Output of a DFT surrogate for possibly hypothetical materials

- amorphous (Al2O3)0.667(B2O3)0.135(HfO2)0.108(TeO2)0.09: ML-r2SCAN+rVV10 (remark: a learned potential made the glass) dens. 3.74 g/cm^3
- amorphous Mg0.38Si0.34B0.28O0.901N0.386: ML-r2SCAN+rVV10 (remark: a learned potential made the glass) dens. 2.64 g/cm^3
- amorphous Sb37Mg12Te51: ML-r2SCAN+rVV10 (remark: a learned potential made the glass) dens. 5.54 g/cm^3
- amorphous Al0.53Zr0.37Y0.1O0.674N0.674: ML-r2SCAN+rVV10 (remark: a learned potential made the glass) dens. 4.39 g/cm^3